Surrogate-model predictions

| Crystal | Method | Remark | Work of separation W_sep [J m-2] |
|---|---|---|---|
| CsCl-type HoRh(110) covered by α-Ta(100) | ML-estimated r²SCAN+rVV10 | - | 3.6 |
| trigonal BeF2(10-11) covered by face-centered cubic Rh(110) | ML-estimated r²SCAN+rVV10 | this method failed a lab check: work of separation | 0.7 |
| half-Heusler YNiSb(110) covered by cubic Laves phase ZrW2(110) | ML-estimated r²SCAN+rVV10 | this method failed a lab check: work of separation | 3.2 |
| Pm-3m HfIr3(111) on P4/nmm LaCuOS(001) | ML-estimated r²SCAN+rVV10 | this method failed a lab check: work of separation | 2.3 |
| cubic HfRu(100) covered by hexagonal YGa2(10-11) | ML-estimated r²SCAN+rVV10 | - | 3.6 |
| Pm-3n Mo3Ge(100) on Fmmm Cs2P3(001) | ML-estimated r²SCAN+rVV10 | this method failed a lab check: work of separation | 0.5 |
| rhombohedral SrUO4(01-12) covered by hexagonal NbSe2(0001) | ML-estimated r²SCAN+rVV10 | this method failed a lab check: work of separation | 0.4 |
| SiO2(001) [P43212] covered by face-centered cubic Pb(100) | ML-estimated r²SCAN+rVV10 | this method failed a lab check: work of separation | 1.3 |
| P-421m BaS3(100) on P-3m1 MgO2H2(0001) | ML-estimated r²SCAN+rVV10 | - | 0.2 |
| cubic AuZn(110) covered by cubic Laves phase PrMg2(110) | ML-estimated r²SCAN+rVV10 | - | 2.5 |
| ilmenite-type CaSnO3(01-12) covered by rhombohedral HgIn(10-14) | ML-estimated r²SCAN+rVV10 | this method failed a lab check: work of separation | 0.9 |
| tetragonal InGaSb2(001) [zincblende (100)] covered by body-centered cubic V(100) | ML-estimated r²SCAN+rVV10 | this method failed a lab check: work of separation | 2.8 |
| tetragonal CuInSe2(110) covered by monoclinic BiSe2(100) | ML-estimated r²SCAN+rVV10 | - | 0.7 |
| rhombohedral NaInSe2(10-11) covered by TiSi2(021) [Cmcm] | ML-estimated r²SCAN+rVV10 | this method failed a lab check: work of separation | 0.9 |
| cubic BaF2(110) covered by rhombohedral MnTiO3(01-12) | ML-estimated r²SCAN+rVV10 | - | 0.8 |
| Fd-3m Gd2Ti2O7(110) on Fm-3m Li2Se(110) | ML-estimated r²SCAN+rVV10 | - | 0.8 |